Estimates for ideal, clean interfaces

Formula	Functional	Remark	Ideal work of separation (W$_{sep}$) [J/m²]
Pm-3m TbZn(100) on F-43m GaAs(100)	surrogate r2SCAN+rVV10	this method failed a lab check: work of separation	3.01
P63/mmc Cr2AlC(0001) on Pm-3m LaCd(111)	surrogate r2SCAN+rVV10	-	3.02
orthorhombic molybdenum trioxide (100)/rhombohedral praseodymium aluminate (01$\bar{1}$2) stack	surrogate r2SCAN+rVV10	-	1.35
hexagonal ruthenium(10$\bar{1}$1)/monoclinic tantalum ditelluride (20$\bar{1}$) stack	surrogate r2SCAN+rVV10	-	1.95
cubic xenon(111)/tetragonal BaCu$_{2}$O$_{2}$(100) stack	surrogate r2SCAN+rVV10	-	0.2
tetragonal Ta$_{2}$Ni(110)/rhombohedral Bi$_{2}$Te$_{2}$S(0001) stack	surrogate r2SCAN+rVV10	this method failed a lab check: work of separation	2.07
anti-Ruddlesden-Popper Ca$_{4}$P$_{2}$O(001)/titanium dioxide (100) [P4$_{2}$/mnm] stack	surrogate r2SCAN+rVV10	-	0.97
tetragonal bismuth oxyiodide (001)/P-AuBr(001) stack	surrogate r2SCAN+rVV10	-	0.25